Machine-learning estimates for known or invented materials (not calculations)

ML-DFT-r2SCAN run on TiGa3C2 (space group P21) finished: vibrational Helmholtz free energy at 200 K = 46.5 meV atom⁻¹
ML-r2SCAN+U run on Sr3MnBi2O6 (space group P-3m1) finished: vibrational Helmholtz free energy at 200 K = 24.1 meV atom⁻¹
ML-r2SCAN+rVV10 run on K4LaY3Pd24Se32 (space group Pm-3) finished: vibrational Helmholtz free energy at 200 K = -0.3 meV atom⁻¹
ML-DFT-r2SCAN run on SrAl11P2PdRh2 (space group I4mm) finished: vibrational Helmholtz free energy at 200 K = 28.3 meV atom⁻¹
ML-DFT-r2SCAN run on WC (space group P-6m2) finished: vibrational Helmholtz free energy at 200 K = 71.3 meV atom⁻¹
ML-DFT-r2SCAN run on NaMnP (space group P4/nmm) finished: vibrational Helmholtz free energy at 200 K = 18.2 meV atom⁻¹
ML-r2SCAN+U run on BiAlAsO6 (space group P-3) finished: vibrational Helmholtz free energy at 200 K = 68.1 meV atom⁻¹
ML-DFT-r2SCAN run on DyAsSe (space group Pnma) finished: vibrational Helmholtz free energy at 200 K = -1.9 meV atom⁻¹